Machine-learning estimates for possibly hypothetical materials (not simulated directly):

Calculations on amorphous Si52Ge13Se35 with ML-r2SCAN meta-GGA (remark: a learned potential made the glass) yield a total dielectric constant (electronic + ionic) of 11.4. Calculations on amorphous Ge22Ga8Te60Se10 with ML-HSE06 hybrid DFT (remark: a learned potential made the glass) yield a predicted electronic band gap ignoring tail states of 1.34 eV. With ML-r2SCAN meta-GGA, we obtain for amorphous Fe75Ni17B5Si3 (remark: a learned potential made the glass; the modulus is about 15% above a fully relaxed glass's) an elastic modulus of 146 GPa. With ML-DFT (PBEsol), we obtain for Ge1 Sb1 Si2 in P-6m2, #187 an E_f of 0.11 eV atom⁻¹. Calculations on the (11-22) surface of Zr10Ti2InGa2Pb6 in P63/mcm with ML-RPBE yield a DFT-RPBE CO adsorption energy of -2.39 eV. With ML-r2SCAN meta-GGA, we obtain for Al4 Ca1 O12 Os3 in P3, #143 a bulk modulus B_0 of 232 GPa. Calculations on Ge1 Ni3 O8 in R-3m, #166 with ML-r2SCAN meta-GGA yield an effective mass of holes of 4.0 m_e. With ML-DD-r²SCANH with spin-orbit coupling, we obtain for Mg4 Nb2 O9 in I-42m, #121 a predicted band-gap energy of 6.13 eV. Calculations on Ag1 Hg1 O2(111) in C2/m, #12 with ML-RPBE yield a DFT-RPBE CH3 adsorption energy of 0.37 eV. Calculations on Zn4Te3S in R3m with ML-DD-RSH-CAM with spin-orbit coupling yield a predicted band-gap energy of 1.49 eV. Calculations on Al3 Zr4 in P6/mmm, #191 with ML-r2SCAN meta-GGA (remark: without LO-TO splitting) yield a highest optical phonon frequency at Γ of 383 cm⁻¹. Calculations on amorphous 72.4In2O3–27.6TiO2 (mol%) with ML-r²SCAN+rVV10 (remark: a learned potential made the glass) yield a formation energy of -2.06 eV atom⁻¹.